Surrogate-model predictions

With ML-HSE06, we obtain for substitutional Ca on the Ga site complexed with interstitial Ni in GaN (gallium nitride) a binding energy (positive if they attract) (Fermi level at the valence band's top) of 1.02 eV. Calculations on substitutional Sr on the Si site complexed with interstitial K in zircon-type hafnium silicate with ML-estimated HSE06 yield a binding energy (positive if they attract) (Sr_Si(+1) + K_i(+1) → Sr_Si–K_i(+2)) of 0.5 eV. With surrogate HSE06, we obtain for Si on Ge's site next to interstitial N in diamond-cubic Ge (Fd-3m) a binding energy (positive if they attract) (Fermi level at the conduction band's bottom) of 0.54 eV. Calculations on a Si substitutional complexed with interstitial Na in cubic diamond (carbon) with ML-estimated HSE06 yield a binding energy (positive if they attract) (Si_C(0) + Na_i(+1) → Si_C–Na_i(+1)) of -0.18 eV. Calculations on substitutional Be on the Ga site complexed with substitutional Si on the As site in CuAu-type GaInAs2 (ordered mixed crystal) with ML-HSE06 yield a binding energy (positive if they attract) (Be_Ga(-1) + Si_As(-1) → Be_Ga–Si_As(-2)) of -0.56 eV. Calculations on In on Al's site next to interstitial H in wurtzite AlN (P63mc) with ML-HSE06 yield a binding energy (positive if they attract) (In_Al(0) + H_i(-1) → In_Al–H_i(-1)) of 0.19 eV. With ML-predicted HSE06, we obtain for substitutional I on the O site complexed with the Hf self-interstitial in ferroelectric orthorhombic hafnium oxide a binding energy (positive if they attract) (I_O(+1) + Hf_i(0) → I_O–Hf_i(+1)) of 0.54 eV. With ML-estimated HSE06, we obtain for Ga on O's site next to interstitial K in α-quartz SiO2 (P3221) a binding energy (positive if they attract) (Ga_O(0) + K_i(+1) → Ga_O–K_i(+1)) of 0.67 eV. With estimated HSE06, we obtain for substitutional Hf on the Sn site complexed with substitutional Sc on the Sn site in tetragonal rutile tin dioxide a binding energy (positive if they attract) (Fermi level at the valence band's top) of 0.32 eV. With ML-estimated HSE06, we obtain for substitutional N on the S site complexed with interstitial F in 2H-molybdenum disulfide a binding energy (positive if they attract) (N_S(-1) + F_i(-1) → N_S–F_i(-2)) of -0.14 eV. Calculations on substitutional Mg on the Al site complexed with substitutional O on the As site in AlAs (aluminum arsenide) with estimated HSE06 yield a binding energy (positive if they attract) (Mg_Al(-1) + O_As(0) → Mg_Al–O_As(-1)) of 1 eV. With ML-HSE06, we obtain for substitutional Sn on the W site complexed with substitutional Y on the W site in 2H-tungsten disulfide (P63/mmc) a binding energy (positive if they attract) (Sn_W(-2) + Y_W(-1) → Sn_W–Y_W(-3)) of -0.74 eV.